To the reader: each result here is what a machine-learned model estimates the named functional would give, not a calculation or measurement. Some random noise has been added.

The ML-estimated r2SCAN functional places the relaxed work of separation for Sn(100) in contact with W-ended tungsten carbide-type WC(0001) across an interface containing 5.7 atoms/nm² of S (remark: not checked against measurements) at 0.4 J/m².
According to ML-estimated r2SCAN+rVV10, the relaxed separation work (lower of the values for leaving the impurity on the film or on the substrate) for an interface holding F impurities at 9.8e14 cm⁻² between K(110) and TaN(110) (rock salt structure) (remark: this method has passed no lab check, and failed one on pairs that react) equals 1.3 J/m2.
If you need the work of separation after relaxation for Si-ended 312 MAX-type Ti3SiC2(0001) coated with Sn(100), with Cl impurities at 4.1e14 cm⁻² at the boundary (remark: this method has passed no lab check, and failed one on pairs that react), ML-estimated r2SCAN+rVV10 gives 0.6 J/m².
We consider In(101)/Sr-ended SrVO3(001) (cubic perovskite structure) with H at an areal density of 13.7 nm^-2 between film and substrate (remark: this method has passed no lab check, and failed one on pairs that react), for which the ML-estimated r2SCAN+rVV10 work of separation (relaxed separated slabs minus the joined interface, per unit area, with the impurity on its preferred side) is about 0.42 J/m2.
Turning to the Os(0001)/B-ended NbB2(0001) (aluminium diboride structure) interface after the addition of Al at an areal density of 3.4 nm^-2 (remark: this method has passed no lab check, and failed one on pairs that react), the ML-estimated r2SCAN+rVV10 work of separation (relaxed, with the impurity staying on whichever surface gives the lower energy) amounts to 2.3 J/m².
For Hf-ended orthorhombic perovskite-type SrHfO3(101) coated with La(001), with O at a coverage of 0.67 ML at the boundary (remark: not checked against measurements), ML-estimated r2SCAN gives the relaxed work of separation as 1.8 J/m2.
Entry for Ru(0001) on MoO2(100) (tugarinovite structure) with 1.2e15 atoms/cm² of S between them (remark: this method has passed no lab check, and failed one on pairs that react): ML-estimated r2SCAN+rVV10 relaxed work of separation = 0.6 J/m2.
Based on ML-estimated r2SCAN+rVV10, the impurity-modified work of separation for the Nb(110)/TiAl-ended antiperovskite-type Ti3AlC(111) junction incorporating 12.8 atoms of F per square nanometre (remark: this method has passed no lab check, and failed one on pairs that react) is estimated at 0.8 J/m2.
The ML-estimated r2SCAN+rVV10 prediction for the relaxed interfacial work of separation of a layer of Cr(110) on a substrate of VC(110) (rock salt structure) with 2.8 atoms of Ti per square nanometre sandwiched between them (remark: this method has passed no lab check, and failed one on pairs that react) is about 3.63 J/m2.
Result for Pd(111) on rock salt-type TiN(001) with a sheet density of 4.5e14 C atoms per cm² between them (remark: this method has passed no lab check, and failed one on pairs that react), ML-estimated r2SCAN+rVV10 level, interfacial work of separation: about 1.81 J/m2.
The predicted relaxed separation energy per unit area for Bi(0001) in contact with fluorite-type NiSi2(110) across an interface containing N impurities at 1.3e15 cm⁻² (remark: not checked against measurements), using ML-estimated r2SCAN, is 0.3 J/m2.
For a system consisting of Ti-ended Ti2AlN(0001) (211 MAX structure) covered first with a sheet density of 3.9e14 Cl atoms per cm² and then with Ta(110) (remark: this method has passed no lab check, and failed one on pairs that react), the ML-estimated r2SCAN+rVV10 relaxed separation work (lower of the values for leaving the impurity on the film or on the substrate) is 1.9 J/m².
In the ML-estimated r2SCAN description of Cr(110) on CrB-type NbB(111) with 8.1 atoms of Ti per square nanometre trapped beneath the film (remark: not checked against measurements), the separation energy per unit area (after relaxation, impurity kept on the side that minimizes the energy) is 3.60 J/m2.
The table lists the ML-estimated r2SCAN+rVV10 relaxed separation work (lower of the values for leaving the impurity on the film or on the substrate) for the Sn(100)-on-rutile-type SnO2(101) interface carrying 9.2e14 H atoms per square centimetre (remark: this method failed a lab check: a work of adhesion's change between two substrates) as 0.46 J/m².
Next is a layer of Cu(001) on a substrate of TiC(110) (rock salt structure) with H at a dose of 7.6e14 cm^-2 sandwiched between them (remark: this method has passed no lab check, and failed one on pairs that react), where ML-estimated r2SCAN+rVV10 puts the relaxed separation work (lower of the values for leaving the impurity on the film or on the substrate) at 2.1 J/m2.
For a system consisting of the AgMg(110)/rhombohedral MoB2-type MoB2(10-14) interface with P at an areal density of 8.6 nm^-2 (remark: not checked against measurements), the ML-estimated r2SCAN film-substrate work of separation (including relaxation, with the impurity remaining on the surface where it is more stable) is 1.36 J/m².
